Rough figures, taken from calculations and perturbed at random

[approximate HSE06] monoclinic HfO2, first-neighbour pair formed by In substituting for Hf and substitutional F on the O site: binding energy for F_O(+1) + In_Hf(0) → F_O–In_Hf(+1) = 0.32 eV